Estimated by a model fitted to DFT

Rh(111)/SnO(001) stack; ML-estimated r2SCAN+rVV10 (remark: this method failed a lab check: a work of adhesion's change between two substrates); ideal work of separation (W<sub>sep</sub>): 2.07 J m-2
ZrRu(100) grown on MoB(001); ML-estimated r2SCAN+rVV10; separation work: 5.45 J m-2